Sr6TiSi2O12 in P-1 | ML-DFT (r2SCAN) | isotope-pure κph at T = 300 K, averaged over directions (BTE, r2SCAN): 1.44 W/(m·K)
V12Pt3As in Pmmm, (130) surface | ML-DFT (r2SCAN) | work function Φ: 4.17 eV
NiIrB in Fdd2 | ML-DFT (r2SCAN) | shear modulus of elasticity: 82 GPa
GeI2F2 in C2/c | ML-PBEsol+U | static dielectric constant: 5.55
non-crystalline Sr–Si–O (42.2 at.% Sr, 5.2 at.% Si and 52.6 at.% O) | ML-DFT (r2SCAN) (remark: a learned potential made the glass) | static k value: 13.2
ZnVSCl5 in P-1 | ML-r²SCAN+U and PBEsol+U | static dielectric constant: 7.4
a-SiO2/(La,Tb)Ox/a-HfO2 (La:Tb = 75:25 in the interlayer) | ML-DFT (r2SCAN) (remark: a learned potential made the glass; this method failed a lab check; the HfO2 is largely crystalline) | change in threshold voltage: -0.594 V
non-crystalline Hf–La–Y–O (17.9 at.% Hf, 13.1 at.% La, 5.5 at.% Y and 63.6 at.% O) | ML-r²SCAN with HSE06's shift (remark: a learned potential made the glass; this method failed a lab check) | estimated optical band gap (Tauc): 5.44 eV